Estimated by a model fitted to DFT

* monoclinic ZrO₂ (space group P2₁/c), interstitial vanadium diffusion, monoclinic, charge state +2: ML-r2SCAN migration barrier 2.62 eV
* monoclinic Al₂O₃ (space group C2/m), interstitial Ta diffusion, θ-phase, charge state +2: ML-HSE06 migration barrier 1.44 eV
* diamond cubic Si (space group Fd-3m), interstitial Cl next to interstitial Li: ML-estimated HSE06 binding energy (positive if they attract) (Cl_i(0) + Li_i(+1) + e⁻ → Cl_i–Li_i(0)) 0.68 eV
* cubic Y2O3 (space group Ia-3), N on O's site next to Ni on Y's site: estimated HSE06 binding energy (positive if they attract) (N_O(0) + Ni_Y(-1) → N_O–Ni_Y(-1)) 0.78 eV
* β-Ga2O3 (space group C2/m), Ge on Ga's site next to Re on Ga's site: ML-estimated HSE06 (remark: shallow levels aren't counted) transition level above valence band (+2/+1) 3.25 eV
* 4H-SiC (space group P63mc), Si on C's site next to a vacancy of Si: estimated HSE06 (remark: shallow levels aren't counted) transition level above valence band (+2/+1) 0.34 eV
* alpha-quartz SiO₂, As–Cr complex (As_Si–Crᵢ): ML-HSE06 binding energy (positive if they attract) (As_Si(+1) + Cr_i(+2) → As_Si–Cr_i(+3)) -2.12 eV
* baddeleyite-type HfO₂, O–Sn complex (O_Hf–Sn_Hf): ML-HSE06 (remark: shallow levels aren't counted) transition level above valence band (+1/0) 1.38 eV